Surrogate-model predictions

## P4/nmm NdSF(001) on Fddd SrN6(011)
ML-r2SCAN+rVV10 results
separation work: 0.5 J m⁻²

## tetragonal Zr2Si(211)/cubic PbS(111)
ML-r2SCAN+rVV10 results
remark: this method failed a lab check: work of separation
separation work: 1.94 J m⁻²

## P-6m2 NbN(10-12) on P4/mmm TiAlN2(001) [rock salt (100)]
ML-r2SCAN+rVV10 results
separation work: 3.68 J m⁻²

## cubic SmRh(111)/trigonal SiO2(01-11)
ML-r2SCAN+rVV10 results
remark: this method failed a lab check: work of separation
separation work: 2.51 J m⁻²